Ba₂AuPt₃Sn₄ (P4̄m2) was studied in ML-r²SCAN, where its heat of formation equals -0.8 eV/atom.
Within ML-r²SCAN, RbYZrAgPt₃ (P1) is found to have a heat of formation of -0.8 eV/atom.